ML-r²SCAN predicts that CuSbSe [Pmn2₁] has an energy of formation of -0.11 eV/atom.

ML-r2SCAN+rVV10 predicts that monolayer MoSSe (Se side down) on Tl(0001) has a unrelaxed work of separation of 0.46 J/m².

ML-HSE06+SOC predicts that the ZnO/Mg₀.₂₅Cd₀.₂₅Zn₀.₅O interface, (0001) orientation, at the in-plane lattice constant of Al₀.₂₅Ga₀.₇₅N (remark: this method failed a lab check) has a hole barrier from the first layer into the second of 0.17 eV.

an ML model of the study of adsorption in HSE06+D4 (starting from r2SCAN+rVV10's structures) predicts that the (001) In₁₀Te₁₉ surface [P4₂/n] has an adsorption energy of S by HSE06+D4 of 0.28 eV.